Rough figures, taken from calculations and perturbed at random.

The value we adopt for the approximate r2SCAN meta-GGA migration barrier (in all three dimensions) of zirconium diffusing interstitially in zinc-blende GaAs (F-43m, 2+ charge state, unpaired electrons: 2) (remark: The search reached its limit of time before it had tried every likely hop, so a lower path is likelier than usual; If the spin changes on the way, to 0 unpaired electrons, the barrier in r2SCAN could be as low as 1.20 eV; If the spin changes on the way, to 0 unpaired electrons, the barrier in HSE06 could be as low as 1.32 eV) is 2.23 eV.
What does approximate r2SCAN meta-GGA give for the migration barrier (in all three dimensions) of F migration by the vacancy mechanism in ZrN (Fm-3m, rock-salt, on N's site, paired with a vacancy of N)? about 2.52 eV.
For helium diffusing interstitially in fcc Pt (Fm-3m), approximate r2SCAN meta-GGA gives the migration barrier (in all three dimensions) as 0.2 eV.
The approximate r2SCAN meta-GGA migration barrier (in all three dimensions) for diffusion of the Re_Ti-V_Ti complex in C54 TiSi2 (Fddd) (remark: In r2SCAN the search met a form with two or more host atoms on other elements' sites, 1.6 eV under the path's top) is about 4.72 eV.
What does approximate r2SCAN meta-GGA give for the migration barrier (within the (0 0 1) plane) of iron diffusing interstitially in wurtzite AlN (P6_3mc, neutral charge state, unpaired electrons: 2) (remark: 2 of the search's elastic bands or relaxations gave no result, which could hide a lower path)? about 1.13 eV.
Method: approximate r2SCAN meta-GGA; property: migration barrier (in all three dimensions); structure: magnesium diffusing interstitially in zinc-blende GaP (F-43m, 2+ charge state); value: 0.90 eV.
Approximate r2SCAN meta-GGA migration barrier (within the (0 0 1) plane) for diffusion of the S_Si-V_Si complex in 4H-SiC (P6_3mc, 2- charge state): about 5.08 eV.
Here the migration barrier (along [0 0 1]) for zinc diffusing interstitially in α-quartz GeO2 (P3_121, 2+ charge state) is given by approximate HSE06 hybrid DFT as about 0.7 eV.
This section concerns diffusion of the Ta_Zr-V_Zr complex in monoclinic ZrO2 (P2_1/c, 3- charge state), whose migration barrier (along [0 0 1]) in approximate r2SCAN meta-GGA is 3.65 eV.
The approximate HSE06 hybrid DFT value of the migration barrier (within the (0 0 1) plane) for platinum diffusing interstitially in bulk 2H-MoS2 (P6_3/mmc, neutral charge state) (remark: r2SCAN's barrier changed by -0.10 eV from the smaller supercell to the larger, so it may not be converged in the cell's size) is 1.1 eV.
This section concerns Li migration by the interstitial mechanism in GaP (F-43m, zinc-blende, charge +1), whose migration barrier (in all three dimensions) in approximate HSE06 hybrid DFT is about 0.46 eV.
Result for chlorine diffusing interstitially in rhombohedral LiTaO3 (R3c, 1- charge state) (remark: In r2SCAN another form that isn't compact lies up to 0.3 eV below the one that the barrier counts from), approximate HSE06 hybrid DFT level, migration barrier (in all three dimensions): about 1.00 eV.
For a system consisting of diffusion of the N_S-V_S complex in zinc-blende ZnS (F-43m, 1+ charge state), the approximate HSE06 hybrid DFT migration barrier (in all three dimensions) is about 3.03 eV.
Approximate HSE06 hybrid DFT predicts the migration barrier (within the (0 0 1) plane) for In migration by the interstitial mechanism in WSe2 (P63/mmc, bulk 2H, charge +1) (remark: r2SCAN's barrier changed by -0.24 eV from the smaller supercell to the larger, so it may not be converged in the cell's size) to be about 1.74 eV.
For W migration by the interstitial mechanism in ZnSe (F-43m, zinc-blende, charge +1, unpaired electrons: 1) (remark: The search reached its limit of time before it had tried every likely hop, so a lower path is likelier than usual; If the spin changes on the way, to 3 unpaired electrons, the barrier in r2SCAN could be as low as 0.72 eV), approximate r2SCAN meta-GGA gives the migration barrier (in all three dimensions) as about 1.32 eV.
Note that the approximate r2SCAN meta-GGA migration barrier (within the (0 0 1) plane) for diffusion of the Al_Ta-V_Ta complex in WC-type TaN (P-6m2) (remark: 2 of the search's elastic bands or relaxations gave no result, which could hide a lower path) is 3.7 eV.
For Ta migration by the interstitial mechanism in WS2 (P63/mmc, bulk 2H, charge 0, unpaired electrons: 5) (remark: If the spin changes on the way, to 1 unpaired electrons, the barrier in r2SCAN could be as low as 1.19 eV; If the spin changes on the way, to 1 unpaired electrons, the barrier in HSE06 could be as low as 1.63 eV; If the spin changes on the way, to 3 unpaired electrons, the barrier in r2SCAN could be as low as 1.25 eV; If the spin changes on the way, to 3 unpaired electrons, the barrier in HSE06 could be as low as 1.65 eV), the migration barrier (within the (0 0 1) plane) expected from approximate r2SCAN meta-GGA is about 2.3 eV.
